ML estimates:

- Y3Ge7 in Cmmm, (221) surface: ML-r2SCAN+rVV10 E_vac − EF 3.9 eV
- In0.3125Ga0.6875As0.3125Sb0.6875/AlP0.125Sb0.875 on In0.25Ga0.75Sb(110): ML-HSE06 + SOC (remark: this method failed a lab check) valence band offset ΔEv (positive if lower in AlP0.125Sb0.875) 0.4 eV
- monoclinic YBiSe3 in P2_1/m, substitutional Zr impurity at the Y site, growth conditions most conducive to defect formation: ML-r2SCAN+rVV10 with HSE06 band edges (remark: further charges may be stable) formation energy with the Fermi level at midgap 0.2 eV
- tetragonal La3YMo2O12 in I4/mmm: ML-r2SCAN conduction-band effective mass 3 m0
- orthorhombic Sc2Pd5Si3 in Cmc2_1: ML-r2SCAN E_form -0.9 eV per atom
- rhombohedral Ca2Zr7O16 in R-3, interstitial Zr, growth conditions most conducive to defect formation: ML-r2SCAN with HSE06 band edges (remark: further charges may be stable) formation energy with the Fermi level at midgap -0.3 eV
- orthorhombic Ba3InAgPt in Pnma: ML-HSE06 predicted electronic band gap 0.0 eV
- monoclinic CuV2Se6 in P2_1/c: ML-r2SCAN, quasi-harmonic to first order r²SCAN orientation-averaged coefficient of linear thermal expansion at room temperature 15 10⁻⁶/K
- KTlI2 in R-3m: ML-r2SCAN+rVV10 E_form -1.2 eV per atom
- Hf5Ge3(0001)/erbium oxyselenide (0001) contact: ML-r2SCAN+rVV10 with HSE06 band edges (remark: this method failed a lab check; 4f levels left out) n-type barrier height 0.7 eV
- CaP6N12H4 in Fmm2: ML-r2SCAN+rVV10 predicted electronic band gap 5.1 eV
- hexagonal Cs3CaLa5ZrSe12 in P6_3mc: ML-r2SCAN and r2SCAN+rVV10 εs 14
- non-crystalline zirconium hafnium aluminum oxide (Hf/(Zr+Hf+Al) = 0.24, Al/(Zr+Hf+Al) = 0.23): ML-r2SCAN+rVV10 (remark: a learned potential made the glass) formation energy E_f -3.6 eV per atom
- CrGeO3 in C2/c: ML-r2SCAN+U mh* 5 m0
- trigonal TaMn3V2Cl6 in P-31m: ML-r2SCAN predicted electronic band gap 0.7 eV
- Ag4Hg3Pu2Se9 in Cm: ML-r2SCAN+rVV10 predicted electronic band gap 0.0 eV
- PbCrReO6 in P312: ML-r2SCAN+U conduction-band effective mass 1.7 m0
- V3B2 on AlSb(001): ML-r2SCAN with HSE06 band edges (remark: this method failed a lab check) n-type barrier height 1.0 eV
- perovskite-type NdRh3B, (1 1 0) facet: ML-RPBE energy of oxygen adsorption with the revised Perdew–Burke–Ernzerhof (RPBE) functional -0.7 eV
- Mg6TlS9Br5Cl in P-1: ML-r2SCAN+rVV10 shear modulus G 13 GPa
- tetragonal LaGdY2MgNiO8 in I4mm: ML-GW (G₀W₀@r2SCAN) predicted electronic band gap 3.3 eV
- non-crystalline hafnium lanthanum aluminum titanium oxide (La/(Hf+La+Al+Ti) = 0.35, Al/(Hf+La+Al+Ti) = 0.18, Ti/(Hf+La+Al+Ti) = 0.11): ML-r2SCAN+rVV10 (remark: a learned potential made the glass) volumetric mass density 6.7 g/cm3
- monoclinic Mn6CoPd3S16 in C2/m: ML-r2SCAN E_form -0.6 eV per atom
- orthorhombic Be2ZnO3 in Imm2: ML-r2SCAN (remark: without LO-TO splitting) highest optical phonon frequency at Γ 799 1/cm